Q: What does ML-DFT (r2SCAN) give for the monoclinic CuZnV<sub>2</sub>O<sub>7</sub>(001) surface (C2, no. 5)?
A: The surface energy σ is 0.67 J/m².

Q: What does ML-DFT (r2SCAN) give for the cubic ScZrCuGa(331) surface (F-43m, no. 216)?
A: The surface energy σ is 1.65 J/m².